Estimated by a model fitted to DFT

Q: What does surrogate HSE06 give for the O<sub>i</sub>–Si<sub>As</sub> center in GaAs (gallium(III) arsenide)?
A: The binding energy (positive if they attract) (Si_As(-1) + O_i(0) → Si_As–O_i(-1)) is 0.37 eV.

Task: estimate the ML-estimated HSE06 result for diffusion of Si-site Ru via Si vacancies in SiC (carborundum) (space group P6<sub>3</sub>mc) (4H, charge state 0).
Answer: migration barrier 5.1 eV

Q: What does ML-predicted HSE06 give for Ge on Si's site next to interstitial vanadium (V, which isn't a vacancy) in diamond cubic Si (space group Fd-3m) (remark: shallow levels aren't counted)?
A: The transition level above valence band (+2/+1) is 0.38 eV.

Task: estimate the ML-predicted HSE06 result for an interstitial vanadium atom complexed with Mo incorporated on the Ga sublattice in beta-gallia.
Answer: binding energy (positive if they attract) (Mo_Ga(+2) + vanadium_i(+2) → Mo_Ga–vanadium_i(+4)) -1.17 eV

Task: estimate the surrogate HSE06 result for the Na<sub>i</sub>–Nb<sub>Ga</sub> center in GaN (gallium(III) nitride) (remark: shallow levels aren't counted).
Answer: transition level above valence band (+3/+2) 1.59 eV

Q: What does ML-HSE06 give for Mg on In's site next to Zn on Ga's site in CuAu-I ordered InGaAs2 (space group P-4m2) (an ordered alloy) (remark: shallow levels aren't counted)?
A: The transition level below conduction band (-1/-2) is 0.42 eV.

Task: estimate the surrogate HSE06 result for the Mg<sub>Si</sub>–Ga<sub>O</sub> center in low quartz (silicon dioxide) (remark: shallow levels aren't counted).
Answer: transition level above valence band (0/-1) 4.76 eV

Task: estimate the ML-estimated HSE06 result for the Y<sub>Zr</sub>–K<sub>Zr</sub> center in HfZrO<sub>4</sub> (hafnium zirconate) (space group Pc) (atomically ordered alloy) (remark: shallow levels aren't counted).
Answer: transition level above valence band (+1/0) 0.67 eV

Q: What does estimated HSE06 give for the Cl<sub>i</sub>–Na<sub>Si</sub> center in sinoite (disilicon dinitride oxide)?
A: The binding energy (positive if they attract) (between neutral defects) is 3.43 eV.

Task: estimate the ML-predicted HSE06 result for diffusion of Zn-site Si via Zn vacancies in ZnO (zinc(II) oxide) (charge state -2).
Answer: migration barrier 2.11 eV

Task: estimate the ML-r²SCAN result for W diffusing interstitially in ZnS (zinc(II) sulfide) (space group F-43m) (zinc-blende, charge state +2).
Answer: migration barrier 1.17 eV

Q: What does ML-HSE06 give for Ag on Hf's site next to interstitial H in HfO2 (space group Pca21)?
A: The binding energy (positive if they attract) (between neutral defects) is 5.37 eV.

Task: estimate the surrogate HSE06 result for Re diffusing interstitially in ZnSe (zinc(II) selenide) (charge state +2).
Answer: migration barrier 1.04 eV

Q: What does ML-estimated HSE06 give for In on Ga's site next to O on P's site in zinc-blende GaP (space group F-43m)?
A: The binding energy (positive if they attract) (In_Ga(0) + O_P(-1) → In_Ga–O_P(-1)) is 0.63 eV.

Task: estimate the ML-HSE06 result for the N<sub>i</sub>–Zn<sub>Al</sub> center in AlN (aluminium nitride).
Answer: binding energy (positive if they attract) (Zn_Al(-1) + N_i(0) → Zn_Al–N_i(-1)) 0.32 eV

Task: estimate the estimated HSE06 result for the Cr<sub>i</sub>–Y<sub>Al</sub> center in alpha-aluminium oxide.
Answer: binding energy (positive if they attract) (Fermi level at the valence band's top) -0.16 eV

Q: What does ML-estimated HSE06 give for C on O's site next to Li on Zr's site in monoclinic ZrO2 (space group P21/c) (remark: shallow levels aren't counted)?
A: The transition level above valence band (+3/+1) is 2.63 eV.

Task: estimate the ML-predicted HSE06 result for the N<sub>i</sub>–F<sub>O</sub> center in rutile germanium oxide (space group P4<sub>2</sub>/mnm) (remark: shallow levels aren't counted).
Answer: transition level above valence band (+1/0) 1.83 eV

Q: What does ML-predicted HSE06 give for the Sr<sub>B</sub>–C<sub>N</sub> center in BN (boron nitride) (space group F-43m)?
A: The binding energy (positive if they attract) (between neutral defects) is 1.72 eV.

Q: What does ML-predicted r²SCAN give for Fe migration by the interstitial mechanism in TiO2 (space group P42/mnm) (rutile, charge 0)?
A: The migration barrier is 0.77 eV.

Q: What does surrogate HSE06 give for the P<sub>Si</sub>–Cd<sub>Si</sub> center in β-trisilicon tetranitride (remark: shallow levels aren't counted)?
A: The transition level above valence band (-3/-5) is 5.78 eV.

Task: estimate the surrogate r²SCAN result for diffusion of Si-site O via Si vacancies in NiSi (nickel monosilicide) (space group Pnma) (orthorhombic).
Answer: migration barrier 1.74 eV

Q: What does ML-predicted HSE06 give for the Lu<sub>W</sub>–Ge<sub>W</sub> center in 2H-tungsten(IV) selenide?
A: The binding energy (positive if they attract) (Ge_W(0) + Lu_W(-1) → Ge_W–Lu_W(-1)) is 0.36 eV.

Q: What does ML-predicted HSE06 give for the F<sub>i</sub>–Zr<sub>Ge</sub> center in Ge (germanium)?
A: The binding energy (positive if they attract) (between neutral defects) is 0.58 eV.